Estimated by a model fitted to DFT

We ran surrogate HSE on interstitial Li next to interstitial Li in wurtzite GaN in P63mc and found that its pair binding energy (neutral defects, positive if bound) is -0.29 eV.
We ran ML-predicted r²SCAN on vacancy-mediated hafnium diffusion on the aluminum sublattice in wurtzite aluminum nitride in P63mc (2- charge state) and found that its migration barrier is 2.69 eV.
We ran ML-predicted HSE on the beryllium-copper pair (Be_Al–Cu_i) in corundum (aluminum oxide) and found that its pair binding energy ((Be_Al–Cu_i)⁺¹ formed from Be_Al⁻¹ + Cu_i⁺², positive if bound) is 1.73 eV.
We ran ML-estimated HSE on the phosphorus-tungsten pair (P_Hf–W_Hf) in hafnia in Pca21 and found that its pair binding energy (Fermi level in the middle of the gap, positive if bound) is 0.44 eV.